Task: estimate the ML-DFT (r2SCAN) result for tetragonal Ca3 Ga1 Rh2 (P4/mmm, No. 123).
Answer: ω_p 5.0 eV

Q: What does ML-r2SCAN+rVV10 give for Pm-3m TaIr3(100) on P63/mmc WSe2(0001) (remark: this method failed a lab check)?
A: The work of interfacial separation is 1.4 J m⁻².